Estimated by a model fitted to DFT

* zircon-type HfSiO₄, defect pair of a B-for-Si substitution and a Ge-for-Hf substitution: estimated DFT-HSE06 (remark: shallow levels aren't counted) ε(0/−) − E_v 1.29 eV
* HfO₂ (Pca2₁), defect pair of a Lu-for-Hf substitution and a W-for-Hf substitution: ML-DFT-HSE06 binding energy E_b ((Lu_Hf-W_Hf)′′′′′ formed from Lu_Hf′ + W_Hf′′′′, positive if bound) -0.38 eV